{"formula": "interface between Hf3Rh5 and SiGe(110)", "xc": "ML-r2SCAN meta-GGA", "specific interfacial energy [J m⁻²]": 0.33}
{"formula": "interface between ScP and InAlP2(001)", "xc": "ML-r2SCAN meta-GGA", "specific interfacial energy [J m⁻²]": 0.63}
{"formula": "interface between Er3Si5 and BP(001)", "xc": "ML-r2SCAN meta-GGA", "specific interfacial energy [J m⁻²]": 0.63}
{"formula": "interface between W2B and diamond(111)", "xc": "ML-r2SCAN meta-GGA", "specific interfacial energy [J m⁻²]": 3.96}
{"formula": "Pd5In3 on ZnO(10-10)", "xc": "ML-r2SCAN meta-GGA", "specific interfacial energy [J m⁻²]": 1.14}
{"formula": "interface between TaNi2Ga and Cd2SeTe(001)", "xc": "ML-r2SCAN meta-GGA", "specific interfacial energy [J m⁻²]": 0.82}
{"formula": "interface between Ti2N and 3C-SiC(100)", "xc": "ML-r2SCAN meta-GGA", "specific interfacial energy [J m⁻²]": 1.66}
{"formula": "interface between ScGe and BeTe(110)", "xc": "ML-r2SCAN meta-GGA", "specific interfacial energy [J m⁻²]": -0.14}